Machine-learning estimates (not calculations)

an ML model of the study of adsorption in HSE06 (starting from r²SCAN's structures) predicts that the CsRbTi2Al2O8(11-2) surface (P-1, no. 2) has an adsorption energy of CO by HSE06 of -0.40 eV.
ML-r²SCAN gives the (10-13) surface of Cu3Tc4Ag3Sn4I2 (P-3m1) an adsorption energy of F by r2SCAN of -0.46 eV.
ML-RPBE gives the (041) surface of Sc2ON (C2/c) an adsorption energy of Cl by RPBE of -2.39 eV.
ML-r²SCAN gives a Sr$_3$P$_6$O$_6$N$_8$(0001) slab (P$\bar{3}$, no. 147) an adsorption energy of O by r2SCAN of 2.15 eV.
an ML model of the study of adsorption in HSE06 (starting from r²SCAN's structures) gives the (011) face of Cu$_2$FeAlO$_5$ (copper iron aluminum oxide) (P$\bar{1}$, no. 2) an adsorption energy of O by HSE06 of 3.02 eV.
ML-RPBE gives an AlCd$_2$In$_3$PdAu$_3$(010) slab (P$\bar{1}$, no. 2) an adsorption energy of OH by RPBE of -0.31 eV.
an ML model of the study of adsorption in HSE06+D4 (starting from r²SCAN+rVV10's structures) gives the (131) face of Sc$_2$Ti$_2$N$_3$ (scandium titanium nitride) (C222, no. 21) an adsorption energy of CO by HSE06+D4 of -3.55 eV.
an ML model of the study of adsorption in HSE06+D4 (starting from r²SCAN's structures) gives the (101) face of ZnCrO$_4$ (zinc chromium oxide) (I$\bar{4}$, no. 82) an adsorption energy of CO by HSE06+D4 of -0.41 eV.